Estimates, from a fitted model

ML-estimated bandgap [eV]:
AlVCaO6, 2.71
In₀.₀₈TeSn₀.₉₂, 0.27
ZrTiNiO₅, 2.46
NdFe₀.₀₈Cr₀.₉₂O₃, 2.63
LaTlAg₂S₃, 1.85
RbScSi₂O₆, 6.43
V₄Cr₂S₁₃, 0.60
Al₄.₉₅Sb₀.₀₅HO₈, 7.04
ZnAs₆Pt₃S₁₉, 1.46
Rb₂GeS₀.₆O₂.₄, 3.96
MgCuRu₂O₆, 0.68
AgGe₃BiSe₈, 1.36
R-3 CuSn(PS3)2, 1.91
CsBa(PSe₄)₂, 2.41
SrCd5Sb4, 0.16
CaH₄N₂, 4.48
Lu0.9Ho0.1VO4, 3.74
Ge₀.₄₅Sn₀.₅₅Bi₄Te₇, 0.20
Na₃WCl₀.₉₅Br₀.₀₅O₄, 4.99
NaCr(SeO₃)₂, 3.04
Mo2WO6, 0.84
Tl₉BiTe₃.₆Se₂.₄, 0.29
Tb5AgO8, 3.76
orthorhombic Cs₂Ba₃As₄O₁₄ (No. 19), 4.73